ML-r²SCAN predicts that TmPdGa2 (space group Cmcm) has a single-crystal elastic constant C66 of 43.9 GPa.
ML-r²SCAN predicts that GaCo6Al6 (space group P-3m1) has a single-crystal elastic constant C44 of 102.9 GPa.
ML-r²SCAN gives AlTb2 (space group P63/mmc, hexagonal) an imaginary part of the interband dielectric function at 5 eV of 6.29.
ML-r²SCAN gives Y2S4O11 (space group C2/c) (at 300 K) a κ_lat (grain size 100 nm) of 1.44 W m-1 K-1.
ML-r²SCAN gives Al3CrIn3Ni6O11 (space group P-1) a spin polarisation at the Fermi level of 0 %.
ML-GGA-PBEsol gives NaF (space group Fm-3m, cubic) an estimated minimum direct band gap of 6.51 eV.
ML-r2SCAN+rVV10 gives Ba4La4Te9Au4S3 (space group Cmcm, orthorhombic) a single-crystal elastic constant C13 of 32 GPa.
ML-r2SCAN+rVV10 predicts that TiSe (10-10) (P63/mmc)/Bi4Si3O12 (100) (I-43d) has a dipole-induced potential shift at the interface of -0.44 eV.
ML-r²SCAN gives In2ZnGaBa (space group P4/nmm, tetragonal) a localized surface plasmon resonance quality factor −ε_1/ε_2 at 633 nm of 0.12.
ML-r²SCAN gives RhCu2Y2 (space group P4/mbm, tetragonal) a plasma frequency along the direction where it is lowest of 3.55 eV.
ML-r²SCAN gives SrNdGaO4 (space group P212121) (at 300 K) a heat-capacity-weighted anharmonic linewidth-to-frequency ratio in percent of 2.65.
ML-r2SCANh gives SrBa3Ge24O52 (space group P21/m, monoclinic) an estimated minimum direct band gap of 4.35 eV.